Surrogate-model predictions

Task: estimate the ML-predicted r²SCAN+rVV10 result for SrHg (110) with a MgAg (110) overlayer.
Answer: ideal work of separation (W_sep) 1.5 J/m2

Task: estimate the ML-predicted r²SCAN+rVV10 result for Pm-3m LaB6(111) on Pnma ZrPtGe(101).
Answer: ideal work of separation (W_sep) 2.2 J/m2

Q: What does ML-predicted r²SCAN+rVV10 give for Ba2Nb5O9 (001) with a Nb (100) overlayer?
A: The ideal work of separation (W_sep) is 2.4 J/m2.

Task: estimate the ML-predicted r²SCAN+rVV10 result for CuGaS2 (103) with a HoMg (110) overlayer (remark: this method failed a lab check: work of separation).
Answer: ideal work of separation (W_sep) 2.5 J/m2

Task: estimate the ML-predicted r²SCAN+rVV10 result for Be (0001) with a ScSi (010) overlayer.
Answer: ideal work of separation (W_sep) 2.3 J/m2

Task: estimate the ML-predicted r²SCAN+rVV10 result for P63/mmc WS2(0001) on I41/amd NbBO4(100).
Answer: ideal work of separation (W_sep) 0.4 J/m2

Task: estimate the ML-predicted r²SCAN+rVV10 result for NaYS2 (0001) with a VH2 (111) overlayer (remark: this method failed a lab check: work of separation).
Answer: ideal work of separation (W_sep) 0.3 J/m2

Task: estimate the ML-predicted r²SCAN+rVV10 result for the Cu (111)/V2C (110) interface (remark: this method has passed no lab check, and failed one on pairs that react).
Answer: separation work 3.4 J/m2

Task: estimate the ML-predicted r²SCAN+rVV10 result for the Rh (001)/ZnTiO3 (0001) interface (remark: this method failed a lab check: a work of adhesion's change between two substrates).
Answer: separation work 1.6 J/m2

Q: What does ML-predicted r²SCAN+rVV10 give for Fm-3m LaS(100) on Pnma YF3(010) (remark: this method failed a lab check: work of separation)?
A: The ideal work of separation (W_sep) is 0.8 J/m2.

Task: estimate the ML-predicted r²SCAN+rVV10 result for Pm-3n W(110) on Pca21 HfO2(110) (remark: this method failed a lab check: work of separation).
Answer: ideal work of separation (W_sep) 3 J/m2

Task: estimate the ML-predicted r²SCAN+rVV10 result for BeS (111)B with a SrZn2P2 (0001) overlayer.
Answer: ideal work of separation (W_sep) 1.2 J/m2